# Estimates from a network trained on simulations for materials that may not exist

At the ML-r2SCAN+U, with HSE06's ε∞ level, monoclinic TiTa2Y2GeO12 in P21 shows a static permittivity of 23.4.